1T-TaSe2/ML PbI2 junction / ML-r²SCAN+rVV10 / ideal work of separation (unrelaxed): 0.2 J m-2
Ti2CCl2/ML TiS3 junction / ML-r²SCAN+rVV10 / ideal work of separation (unrelaxed): 0.3 J m-2
Cd(10-10)/ML MoSSe (S side down) junction / ML-r²SCAN+rVV10 / ideal work of separation (unrelaxed): 0.5 J m-2
NbN(100)/ML WSSe (Se side down) junction / ML-r²SCAN+rVV10 / ideal work of separation (unrelaxed): 0.8 J m-2
Td-WTe2/ML SnSe2 junction / ML-r²SCAN+rVV10 / ideal work of separation (unrelaxed): 0.3 J m-2
HfTe2/ML Sb2Te3 junction / ML-r²SCAN+rVV10 / ideal work of separation (unrelaxed): 0.2 J m-2
ZrSiTe/ML ZrS2 junction / ML-r²SCAN+rVV10 / ideal work of separation (unrelaxed): 0.3 J m-2
monolayer antimonene on Sn(101) / ML-r²SCAN+rVV10 / ideal work of separation (unrelaxed): 0.4 J m-2
Ag(110)/ML WSSe (S side down) junction / ML-r²SCAN+rVV10 / ideal work of separation (unrelaxed): 0.7 J m-2
monolayer ZrSe2 on Ni(111) / ML-r²SCAN+rVV10 / ideal work of separation (unrelaxed): 1.3 J m-2
CoSi2(111)/ML MoSSe (Se side down) junction / ML-r²SCAN+rVV10 / ideal work of separation (unrelaxed): 0.4 J m-2
Pt3Sn(111)/ML MoSi2N4 junction / ML-r²SCAN+rVV10 / ideal work of separation (unrelaxed): 0.5 J m-2
Ti(10-11)/ML MoTe2 junction / ML-r²SCAN+rVV10 / ideal work of separation (unrelaxed): 1.8 J m-2
Zr(0001)/ML WSi2N4 junction / ML-r²SCAN+rVV10 / ideal work of separation (unrelaxed): 0.8 J m-2
Ru(10-11)/ML arsenene junction / ML-r²SCAN+rVV10 / ideal work of separation (unrelaxed): 2.9 J m-2
Ni(111)/ML HfSe2 junction / ML-r²SCAN+rVV10 / ideal work of separation (unrelaxed): 1.1 J m-2
PtTe/ML GaSe junction / ML-r²SCAN+rVV10 / ideal work of separation (unrelaxed): 0.3 J m-2
Ni(111)/ML PtSe2 junction / ML-r²SCAN+rVV10 / ideal work of separation (unrelaxed): 1.6 J m-2
Mo(110)/ML PdS2 junction / ML-r²SCAN+rVV10 / ideal work of separation (unrelaxed): 4.6 J m-2
Ru(10-10)/ML TiS3 junction / ML-r²SCAN+rVV10 / ideal work of separation (unrelaxed): 4.4 J m-2
NbSe2/ML SnSe2 junction / ML-r²SCAN+rVV10 / ideal work of separation (unrelaxed): 0.3 J m-2
Sn(101)/ML PtSe2 junction / ML-r²SCAN+rVV10 / ideal work of separation (unrelaxed): 0.5 J m-2
PdTe2/ML PtSe2 junction / ML-r²SCAN+rVV10 / ideal work of separation (unrelaxed): 0.3 J m-2
monolayer WS2 on AuIn2(111) / ML-r²SCAN+rVV10 / ideal work of separation (unrelaxed): 0.4 J m-2